Estimated by a model fitted to DFT

2H-aluminum nitride, chlorine substituting for nitrogen next to chlorine substituting for nitrogen by ML-estimated HSE06 (remark: shallow levels aren't counted) => (0/+) CTL above the VBM 4.82 eV